Machine-learning estimates, not calculations

Task: estimate the ML-estimated r²SCAN+rVV10 result for an InBO3(10-11)/rhombohedral Ga2O3(01-12) stack.
Answer: work of interfacial separation 1.33 J/m^2

Q: What does ML-estimated r²SCAN+rVV10 give for W(110) on top of TaN(10−11) (ε-TaN structure) (remark: this method has passed no lab check, and failed one on pairs that react)?
A: The work of separation (WoS) is 4.29 J/m^2.

Task: estimate the ML-estimated r²SCAN+rVV10 result for a SiO2(101) [P41212]/Sr4P2O(101) stack.
Answer: work of interfacial separation 2.74 J/m^2

Q: What does ML-estimated r²SCAN+rVV10 give for a NbAs(001)/ZnAl2S4(110) stack (remark: this method failed a lab check: work of separation)?
A: The work of interfacial separation is 2.3 J/m^2.